Predictions of a model fitted to DFT for known or invented materials (not calculations)

Sr3PbBr8 (space group P-1), (100) surface / ML-r2SCAN / E_vac − E_VBM: 7.08 eV
InBe2AsTe2 (space group No. 9), (111) surface / ML-r2SCAN+rVV10 / E_vac − E_VBM: 5.39 eV